| Formula | Space group | Method | Remark | Result |
|---|---|---|---|---|
| AsLa<sub>2</sub>Pt<sub>8</sub> | Amm2 | ML-r²SCAN | - | imaginary part of the dielectric constant due to interband transitions at 2 eV 22.9 |
| Tl (0001) deposited on scheelite-structured BaWO<sub>4</sub> (101) | - | ML-r²SCAN+rVV10 | this method failed a lab check | metal–substrate work of adhesion W<sub>a</sub> (not exceeding 2σ_metal) 0.353 J/m² |
| AuBr<sub>4</sub>K | P2<sub>1</sub>/c | ML-r²SCAN+rVV10 | - | electron mass parallel to the c-axis 1.17 mₑ |
| B<sub>2</sub>Cl<sub>5</sub>La<sub>4</sub> | Immm | ML-r²SCAN+rVV10 | - | mean interband ε″ (800–2500 nm) 4.1 |
| Zn2AgAu2 | P4/mbm | ML-r²SCAN | - | formation energy per atom including spin-orbit coupling -0.14 eV/atom |
| Cl<sub>5</sub>PdRb<sub>2</sub> | Cmcm | ML-r²SCAN+rVV10 | - | reflectance at a wavelength of 450 nm 14.2 % |
| MgNiPdTi | F-43m | ML-r²SCAN | - | volume-normalised absorption cross-section of a small spherical particle in water over 400–700 nm 15.6 μm²/μm³ |
| AgAlCdTe<sub>3</sub> | Cc | ML-r²SCAN | - | maximum shear piezoelectric coefficient d 5.8 pC/N |
| Ba<sub>4</sub>Cu<sub>8</sub>NbTe<sub>7</sub> | P-1 | ML-r²SCAN+rVV10 shifted to the HSE06 gap | - | index of refraction for c-polarized light (589 nm) 3.39 |
| GaO<sub>18</sub>Sc<sub>3</sub>Si<sub>4</sub>Ta<sub>2</sub> | P-1 | ML-r²SCAN | - | C44 64.1 GPa |
| Cl<sub>6</sub>NiZr | P-31m | ML-r²SCAN+U+rVV10 | - | separation between the lowest conduction band and the next one of the same spin 0.01 eV |
| CdCu<sub>2</sub>Po<sub>3</sub>SeSi | Cm | ML-r²SCAN | - | maximum shear piezoelectric coefficient d 5.6 pC/N |